These calculated values have been blurred a little, so none is exact.

The approximate DFT-r2SCAN value of the E$_{m}$ in the (0 0 1) plane for $\mathrm{Zr_{i}}$ diffusion in tetragonal tin monoxide (P4/nmm, No. 129, +2 charge state) (remark: In r2SCAN a form with the displaced host atom further from the guest, or the host further rearranged, lies up to 0.6 eV below the lowest compact form; The lowest form's or the saddle's largest moves, in the smaller cell and then in HSE06, add up to over 0.8 Å, so HSE06's value is less sure) is about 1.8 eV.
This section concerns $\mathrm{Ag_{i}}$ diffusion in orthorhombic disilicon dinitride oxide (Cmc2$_{1}$, No. 36, neutral, unpaired electrons: 1), whose migration barrier along [0 0 1] in approximate DFT-HSE06 is about 1.0 eV.
Using approximate DFT-HSE06, we find that the E$_{m}$ (3D) for the B–vacancy pair moving on the Si sublattice in 3C-silicon carbide (F$\bar{4}$3m, No. 216, neutral, unpaired electrons: 1) is about 7.52 eV.
Evaluating the migration barrier along [1 0 0] for Ti migration by the interstitial mechanism in HfZrO4 (Pc, ordered ferroelectric, charge +2, unpaired electrons: 2) (remark: r2SCAN's barrier changed by +0.37 eV from the smaller supercell to the larger, so it may not be converged in the cell's size; If the spin changes on the way, to 0 unpaired electrons, the barrier in r2SCAN could be as low as 2.49 eV; If the spin changes on the way, to 0 unpaired electrons, the barrier in HSE06 could be as low as 2.69 eV) with approximate DFT-r2SCAN gives 2.57 eV.
Result for $\mathrm{Hf_{i}}$ diffusion in α-quartz silica (P3$_{2}$21, No. 154, +2 charge state) (remark: The lowest form's or the saddle's largest moves, in the smaller cell and then in HSE06, add up to over 0.8 Å, so HSE06's value is less sure; At the highest saddle the closed shell isn't the lowest electronic state), approximate DFT-r2SCAN level, migration barrier along [0 0 1]: about 1.80 eV.
For reference, the approximate DFT-r2SCAN E$_{m}$ in the (0 0 1) plane for Na migration by the interstitial mechanism in WS2 (P63/mmc, bulk 2H, charge +1) (remark: r2SCAN's barrier changed by -0.16 eV from the smaller supercell to the larger, so it may not be converged in the cell's size) is about 1.20 eV.
Based on approximate DFT-r2SCAN, the migration barrier along [1 0 1] for Ta migration by the interstitial mechanism in ZrO2 (P21/c, monoclinic, charge +2, unpaired electrons: 1) is estimated at about 2.31 eV.
Density functional theory with approximate DFT-HSE06 puts the E$_{m}$ (3D) for $\mathrm{Ga_{i}}$ diffusion in cuprite cuprous oxide (Pn$\bar{3}$m, No. 224, +1 charge state) at 0.48 eV.
